Neural-network predictions for materials that may not exist:

Within ML-r2SCAN+rVV10, the (150) surface of NiTiTe2 (space group Cmce) is found to have a surface energy of 0.27 J/m2.